Values estimated by a neural network for possibly hypothetical materials (not simulated directly):

compound	method	remark	band offset VBM(film) − VBM(substrate) [eV]
BaSb<sub>2</sub>O<sub>6</sub>(11-20) (P-31m)/Zr<sub>3</sub>GeO<sub>8</sub>(001) (I-42m) stack	ML-r²SCAN+rVV10 with HSE06 band edges	-	-0.51
P41212 TeO2(101) on C2/c GdNbO4(22-1)	ML-r²SCAN+rVV10 with HSE06 band edges	4f levels left out	0.65
TiS<sub>2</sub>(0001) (P-3m1)/CuGaSe<sub>2</sub>(101) (I-42d) stack, fit 2	ML-r²SCAN+rVV10 with HSE06 band edges	-	0.21
GaSb(110) (F-43m)/Ca<sub>3</sub>BN<sub>3</sub>(100) (P4/mmm) stack	ML-r²SCAN+rVV10 with HSE06 band edges	-	0.21
P-3m1 La2O2Se(0001) on P21/c TaON(100)	ML-r²SCAN+rVV10 with HSE06 band edges	-	1.11
PtAs<sub>2</sub>(110) (Pa-3)/Si(110) (Fd-3m) stack, fit 2	ML-r²SCAN+rVV10 with HSE06 band edges	-	-0.09
RbSmSe<sub>2</sub>(11-20) (R-3m)/ZnGa<sub>2</sub>O<sub>4</sub>(100) (Fd-3m) stack	ML-r²SCAN+rVV10 with HSE06 band edges	4f levels left out	2.64
BaZrO<sub>3</sub>(100) (Pm-3m)/SiGe(110) (F-43m) stack	ML-r²SCAN+rVV10 with HSE06 band edges	-	-2.96